Approximate values from a learned model for materials that may not exist

According to an ML model of a dielectric-dependent hybrid + SOC, a LaScO3/LaLuO3 heterostructure, (001) orientation, at the in-plane lattice constant of KTaO3 (remark: this method failed a lab check) has a conduction band step from LaScO3 to LaLuO3 of 0.75 eV.
According to ML-r²SCAN+rVV10, monolayer MoS2 on HfN(100) has a W_ad (unrelaxed) of 1.52 J/m^2.
According to ML-r2SCAN, a film of ScGa3 on In2AsP(001) has an interfacial energy γ of 0.14 J/m^2.
According to ML-r2SCAN, a dilute Ru impurity in hafnium metal (Hf) [P6_3/mmc, #194] has an E_sol relative to the pure solute element of 0.50 eV.
According to ML-HSE06, RaCaTi2O6 [I4mm, #107] (remark: without LO-TO splitting) has a maximum zone-center phonon frequency (no LO-TO splitting) of 829 cm^-1.
At the ML model of a dielectric-dependent hybrid + SOC level, a β-(AlxGa1−x)2O3 (x = 0.75)/β-(AlxGa1−x)2O3 (x = 0.375) heterostructure, (010) orientation, at the in-plane lattice constant of β-Al0.5In0.25Ga1.25O3 (remark: this method failed a lab check) shows a conduction band step from β-Al1.5Ga0.5O3 to β-Al0.75Ga1.25O3 of -0.69 eV.
According to ML-r²SCAN with hybrid band edges, the Si–a-Zr0.7Hf0.3O1.22N0.52 interface (remark: a learned potential made the glass; this method failed a lab check) has a ΔE_c (barrier for electrons) of 0.67 eV.
According to ML-HSE06, a (10-10)-oriented surface of tripotassium phosphide (K3P) [P6_3/mmc, #194] (from the bulk band edges) has an ionization potential of 2.21 eV.
At the ML-HSE06 level, melt-quenched amorphous (Ta2O5)0.56(Sc2O3)0.44 (remark: a learned potential made the glass) shows an estimated band gap including tail states of 4.80 eV.
According to ML-r2SCAN, a V_Cu^0 center in tricopper germanide (Cu3Ge) [Fm-3m, #225] (Cu-rich) has an energy of formation of -0.07 eV.
At the ML-r²SCAN+rVV10 on a learned potential's paths level, migration of the indium interstitial in ordered In0.75Al0.25As [P-43m, #215] (ion charge: 3, path: the easiest) shows a migration barrier of 0.82 eV.
At the ML-r2SCAN level, MgV4S8 [Fdd2, #43] shows an electron band mass of 3.2 m₀.
At the ML-HSE06 + SOC level, an AlxGa1−xAs (x = 0.125)/In0.4375Al0.4375Ga0.125P heterostructure, (001) orientation, at the in-plane lattice constant of GaP0.5625Sb0.4375 (remark: this method failed a lab check) shows a valence band step from In0.4375Al0.4375Ga0.125P to Al0.125Ga0.875As of 0.63 eV.
According to ML-DD-RSH-CAM, a V_P center in ordered ZnSnAs1.5P0.5 [C2, #5] (remark: further charges may be stable) has a charge-state transition level (+1/0) referenced to the VBM of 0.45 eV.
At the ML-r2SCAN level, YPd2Zn [Cm] shows an estimated band gap of 0.00 eV.
At the ML-r²SCAN+rVV10 with HSE06 band edges level, a Cu_Mg center in AgMg2AlSe4 [I-42m, #121] (remark: further charges may be stable) shows a charge-state transition level (0/−1) referenced to the VBM of 1.31 eV.